# A fitted model's guesses for known or invented materials (not first-principles results)

Mo4W5 (space group I4/mmm), (114) face by ML-DFT (r2SCAN) -> workfunction 4.23 eV